Within ML-HSE06 with spin–orbit coupling, In$_{0.5625}$Al$_{0.0625}$Ga$_{0.375}$P/AlAs on GaP(001) (remark: this method failed a lab check) is found to have a hole barrier from the first layer into the second of 0.06 eV.

Within ML-r²SCAN, Mg2CdSe2S (Cmc21) is found to have an electronic permittivity of 4.60.

The (20-1) surface of ZrRh3Si2 (C2/m) was studied in ML-r²SCAN, where its work function equals 3.94 eV.

Within ML-r²SCAN, Mg10Ga7Cu3Te2Pd7 (P3m1) is found to have a shear modulus of 33.6 GPa.

Within ML-r2SCAN+rVV10, a film of Ir(111) on W$_2$C(101) (remark: this method failed a lab check) is found to have a work of separation of 4.64 J/m².

43ZrO$_2$·30SrO·27TiO$_2$ glass was studied in ML-r2SCAN+rVV10 (remark: a learned potential made the glass), where its density equals 4.69 g/cm³.

58SnO$_2$·42MgO glass was studied in ML-r2SCAN+rVV10 (remark: a learned potential made the glass), where its formation energy equals -2.15 eV/atom.

Within ML-HSE06 on a learned potential's paths, germanium vacancy (V$_{Ge}$) diffusion in GeLa$_4$Te$_7$ (P$\bar{3}$m1) (ion charge: 2, path: the easiest) is found to have a migration barrier of 1.30 eV.

a film of Sb(0001) on VSi-ended V$_3$Si(001) was studied in ML-r2SCAN+rVV10 (remark: this method failed a lab check), where its work of separation equals 1.91 J/m².

SiO$_2$ with a W$_3$Sn metal gate was studied in ML-r²SCAN (remark: a learned potential made the glass), where its unrelaxed work of separation equals 0.24 J/m².

single-layer Bi$_2$Te$_3$ in contact with Ti(11$\bar{2}$0) was studied in ML-r2SCAN+rVV10, where its unrelaxed work of separation equals 4.75 J/m².

Within ML-r²SCAN, Cs$_3$As$_2$AtAu$_4$ (Pmm2) (at 300 kelvin) is found to have an isotopically pure lattice thermal conductivity of 0.34 W/(m K).

Within ML-r²SCAN, Ba$_2$YBiO$_6$ (C2/m) (remark: without LO-TO splitting) is found to have a highest zone-center phonon frequency of 696 cm-1.

a film of Fe(110) on MgAl$_2$O$_4$(001) was studied in ML-r2SCAN+rVV10 (remark: this method failed a lab check), where its work of separation equals 1.00 J/m².

MgZr$_8$Ge$_{16}$Pt$_7$ (I4/mmm) was studied in ML-PBEsol, where its phonon-limited resistivity at 300 K equals 53 μΩ cm.

the (0001) Pb$_4$CdF$_{10}$ surface (R$\bar{3}$m) was studied in ML-r²SCAN, where its surface energy equals 0.28 J/m2.

Within ML-r2SCAN+rVV10, a film of Ga(010) on polar orthorhombic hafnia-type HfO$_2$(100) (remark: this method failed a lab check) is found to have a work of separation of 0.88 J/m².

CaGeTe2 (P4/mmm) was studied in ML-r²SCAN, where its mean electron effective mass equals 0.137 m_e.

Within ML-r²SCAN, a neutral phosphorus monovacancy in Ba$_2$SnSbP (P2$_1$/m) (in the phosphorus-rich limit) is found to have a formation energy of 1.49 eV.

the (10$\bar{1}$1) Sr$_3$Mn$_2$SnO$_9$ surface (R$\bar{3}$m) was studied in ML-r²SCAN, where its adsorption energy of CO by r2SCAN equals -1.04 eV.

Within ML-r2SCAN+rVV10, Gd(SH)$_2$Br (P2$_1$/m) is found to have a hole mass of 1.03 m_e.

Ca$_8$In$_3$Ag$_6$Sn$_6$Pt$_2$ (P3m1) was studied in ML-r²SCAN, where its formation energy equals -0.62 eV/atom.

Within ML-r2SCAN+rVV10 with HSE06 band edges, a film of Cu$_3$Au(111) on rutile-type TiO$_2$(110) is found to have an electron barrier of 0.50 eV.

amorphous Si58La38Ti4 oxynitride with 40% N was studied in ML-r²SCAN (remark: a learned potential made the glass), where its formation energy equals -2.48 eV/atom.